Estimates, from a fitted model

# ML-estimated indentation hardness [HV]; ML-estimated shear modulus [GPa]; ML-estimated average atomic volume [Å³]
EuTi₁₂ZnSi₄C₉: 693, 120, 12.6
Mg₂Cu₁₁: 308, 43, 12.8
LuFeB₄ (space group #55): 2129, 170, 9.2
VClO₄: 240, 14, 15.2
Nb₅NiB₂: 1800, 120, 13.9
CrNiC₂: 1275, 110, 8.8
Sb₀.₀₂₉₃Rh₀.₉₄₈₇Ru₀.₀₂₆Pt₀.₀₀₆Co₀.₀₀₆As: 790, 71, 15.4
Gd₂MoSe₆: 213, 24, 24
Ba₆Sr₁₁In₄TeO₂₅: 532, 45, 16.7
Te₀.₀₅Ce₀.₉₅C: 773, 42, 18.8
WN0.9306Te0.0094: 2094, 170, 10.3
Os0.13Ru0.87: 418, 200, 13.7
Ni₇Si₃: 723, 71, 11.0
HfNbHoAlZr: 488, 43, 22
Cr2CoB2: 1468, 170, 9.0
Gd₀.₉Fe₆Sn₅.₈Sb₀.₂ (space group #191): 575, 60, 17.3